# ML estimates for possibly hypothetical materials

[ML-DFT-r2SCAN] Y2Sc11N7O8 (C2/m): shear modulus = 130 GPa